Machine-learning estimates, not calculations

compound	space group	case	theory	remark	result
HfZrO4	Pc, no. 7	C dopant on an O site complexed with a Sr dopant on a Hf site, long-range-ordered alloy	ML-estimated DFT-HSE06	shallow levels aren't counted	transition level above valence band (+4/+2) 2.86 eV
B4 ZnO	-	Ag dopant on a Zn site complexed with a Re dopant on a Zn site	estimated DFT-HSE06	-	binding energy (positive if they attract) (Ag_Zn(-1) + Re_Zn(+2) → Ag_Zn–Re_Zn(+1)) 1.09 eV
β-Ga2O3	C2/m, no. 12	diffusion of O-site I via O vacancies, q = +1	surrogate DFT-HSE06	-	migration barrier 3.67 eV
cubic CaF2	-	B dopant on a Ca site complexed with a Cu dopant on a Ca site	ML-predicted DFT-HSE06	shallow levels aren't counted	transition level above valence band (-2/-3) 8.99 eV
alpha-quartz GeO2	P3121, no. 152	Mg dopant on a Ge site complexed with a Mn dopant on a Ge site	surrogate DFT-HSE06	-	binding energy (positive if they attract) (Fermi level at mid-gap) 1.52 eV
sapphire (Al2O3)	-	N dopant on an O site complexed with a Se dopant on an O site	surrogate DFT-HSE06	shallow levels aren't counted	transition level below conduction band (+5/+3) 7.91 eV
sinoite (Si2N2O)	-	Mo dopant on a Si site complexed with Be in an interstitial position	ML-estimated DFT-HSE06	-	binding energy (positive if they attract) (Mo_Si(0) + Be_i(+2) → Mo_Si–Be_i(+2)) 0.65 eV
diamond-cubic Ge	Fd-3m	Te on Ge's site next to a vacancy of Ge	ML-DFT-HSE06	-	binding energy (positive if they attract) (between neutral defects) 3.06 eV
monoclinic HfO2	P21/c	Ti on Hf's site next to interstitial H	ML-DFT-HSE06	-	binding energy (positive if they attract) (Ti_Hf(-2) + H_i(-1) → Ti_Hf–H_i(-3)) -0.36 eV
diamond cubic Si	Fd-3m, no. 227	Na in an interstitial position complexed with a Si interstitial	ML-DFT-HSE06	shallow levels aren't counted	transition level above valence band (+1/0) 0.64 eV
wurtzite GaN	-	Nb dopant on a Ga site complexed with a Sn dopant on a Ga site	estimated DFT-HSE06	-	binding energy (positive if they attract) (Nb_Ga(0) + Sn_Ga(+1) → Nb_Ga–Sn_Ga(+1)) 0.11 eV
monoclinic ZrO2	P21/c	C on Zr's site next to Sr on Zr's site	surrogate DFT-HSE06	shallow levels aren't counted	transition level below conduction band (-2/-4) 0.57 eV
4H-SiC	P63mc	interstitial Li next to interstitial Li	estimated DFT-HSE06	-	binding energy (positive if they attract) (between neutral defects) 1.51 eV
B1 MgO	-	Sc dopant on a Mg site complexed with a Zn dopant on a Mg site	ML-estimated DFT-HSE06	-	binding energy (positive if they attract) (Sc_Mg(+1) + Zn_Mg(+1) → Sc_Mg–Zn_Mg(+2)) -0.32 eV
rutile SnO2	P42/mnm, no. 136	Se dopant on an O site complexed with N in an interstitial position	surrogate DFT-HSE06	shallow levels aren't counted	transition level above valence band (+3/+2) 1.04 eV
tetragonal SrTiO3	I4/mcm	K on Sr's site next to interstitial N	ML-estimated DFT-HSE06	-	binding energy (positive if they attract) (between neutral defects) 1.63 eV